Estimates for ideal, clean interfaces

At the ML-estimated r²SCAN+rVV10 level, hexagonal Ru₇B₃(112̄0)/cubic HfRu(100) shows a work of separation of 5.57 J/m². At the ML-estimated r²SCAN+rVV10 level, Pna21 ZnCl2(010) on P42/mnm ZnF2(110) shows a work of separation of 0.68 J/m². At the ML-estimated r²SCAN+rVV10 level, tetragonal In(101)/orthorhombic Ta₃N₅(110) (remark: this method failed a lab check: work of separation) shows a work of separation of 0.91 J/m². According to ML-estimated r²SCAN+rVV10, cubic TiTc(111)/trigonal BaMg₂Bi₂(0001) (remark: this method failed a lab check: work of separation) has a work of separation of 2.38 J/m². According to ML-estimated r²SCAN+rVV10, hexagonal NbGe₂(0001)/trigonal GaPO₄(0001) (remark: this method failed a lab check: work of separation) has a work of separation of 2.23 J/m². According to ML-estimated r²SCAN+rVV10, cubic YPd₃(111)/cubic PbS(100) (remark: this method failed a lab check: work of separation) has a work of separation of 1.68 J/m². At the ML-estimated r²SCAN+rVV10 level, tetragonal Ti₄O₅(101)/tetragonal TiGa₃(101) shows a work of separation of 2.97 J/m². At the ML-estimated r²SCAN+rVV10 level, cubic Bi₂Ir₂O₇(100)/cubic MgSc₂S₄(100) (remark: this method failed a lab check: work of separation) shows a work of separation of 2.02 J/m². At the ML-estimated r²SCAN+rVV10 level, hexagonal Ru(0001)/cubic NdS(100) shows a work of separation of 2.46 J/m². At the ML-estimated r²SCAN+rVV10 level, Na(110) in contact with BeO(101̄0) (remark: this method failed a lab check: a work of adhesion's change between two substrates) shows a work of separation of 0.39 J/m². According to ML-estimated r²SCAN+rVV10, Pnnm PtGe2(110) on Fm-3m Pt(100) has a work of separation of 3.77 J/m². At the ML-estimated r²SCAN+rVV10 level, orthorhombic AlTaO₄(001)/hexagonal BaAgP(101̄2) shows a work of separation of 1.16 J/m². According to ML-estimated r²SCAN+rVV10, hexagonal Ti₂AlN(0001)/cubic VRh₃(110) has a work of separation of 5.46 J/m². At the ML-estimated r²SCAN+rVV10 level, cubic Ir₂P(100)/hexagonal WC(112̄0) shows a work of separation of 5.95 J/m². According to ML-estimated r²SCAN+rVV10, tetragonal HfSiS(001)/cubic FeNi₃(111) has a work of separation of 1.96 J/m². At the ML-estimated r²SCAN+rVV10 level, cubic YZn(110)/cubic ZnSe(110) (remark: this method failed a lab check: work of separation) shows a work of separation of 1.62 J/m².